Fr2NaCrH6 (space group P-3m1)
functional: ML-r²SCAN with spin–orbit coupling
r2SCAN gap with the coupling: 3.07 eV

(110)-oriented Cu2SiS4 surface (space group I-42d)
functional: ML-DFT (r2SCAN)
filled surface states above valence top: 0.175 eV

ScCuIn (space group P-62m)
functional: ML-DFT (r2SCAN)
largest atomic moment: 0.184 μB

ZnCoFe4O8 (space group R-3m), at a temperature of 300 K
functional: ML-DFT (r2SCAN)
four phonon percent of heat carrying phonons scattering: 4.42

Y4BTeS2 (space group P2/m)
functional: ML-DFT (r2SCAN)
absorption of a small sphere in water (400 to 700 nm): 19.1 μm²/μm³

NbPd3Cr4 (space group P4/mmm)
functional: ML-DFT (r2SCAN)
lowest plasma frequency: 2.27 eV

LaGa5P2 (space group Immm), neutral La vacancy, La-rich
functional: ML-DFT (r2SCAN)
unrelaxed formation energy: 3.63 eV

ErPdZn (space group P-62m)
functional: ML-DFT (r2SCAN)
interband ε2 (1.5 eV): 18.4

Ba2CoNbO6 (space group Fm-3m)
functional: ML-r²SCAN+U shifted to the HSE06 gap
onset of direct absorption at 1 per μm: 3.63 eV

FeGa6Tl (space group P4/mmm)
functional: ML-DFT (r2SCAN)
Poisson ratio: 0.345

GdTeCl (space group C2/m)
functional: ML-r²SCAN+rVV10 and r²SCAN
highest polar longitudinal frequency: 248 cm-1

MgCd2ZnSe4 (space group I-4)
functional: ML-HSEsol
volume: 26.0 Å³ per atom

PrSmMg2Cd6Te11 (space group Pmn2_1), Te-on-Cd antisite defect, under the most favorable growth conditions for the defect
functional: ML-r²SCAN+rVV10 with HSE06 band edges
remark: further charges may be stable
formation energy with Fermi level at valence band top (charge +2): 0.68 eV

CaNi2O4 (space group P2/c), at a temperature of 300 K
functional: ML-r²SCAN+U
lattice thermal conductivity (c): 7.5 W/(m K)

MnGeF6 (space group R-3)
functional: ML-r²SCAN+U
Curie Weiss temperature: -15 K

Au5Al (space group R32)
functional: ML-DFT (r2SCAN)
width of hyperbolic range: 0.000 eV